C12H2F8N2 (space group P2_1/c) was studied in ML-r2SCAN+rVV10, where its effective mass of electrons equals 4.2 m_0.
C16H18Cu4Cl4N6 (space group P-1) was studied in ML-r2SCAN+rVV10, where its effective mass of electrons equals 6.5 m_0.